(101) F5 Ga1 Ti1 surface (C2/c) by ML-DFT (r2SCAN) => VBM depth below vacuum 7.06 eV
PbFCl-type lanthanum fluorosulfide, one fluorine and one sulfur atom with their lattice sites swapped, charge: 0 by ML-DFT (r2SCAN) => formation energy of a pair of neighbouring anti-site defects 2.09 eV
F4 Ga1 Li1 (Cmmm), point defect Ga_i by ML-r²SCAN with HSE06 band edges (remark: further charges may be stable) => (0/−) defect level above the top of the valence band 7.34 eV
Ta2C (tantalum hemicarbide) (P-31m), point defect V_Ta^×, Ta-rich limit by ML-DFT (r2SCAN) => energy of formation 5.00 eV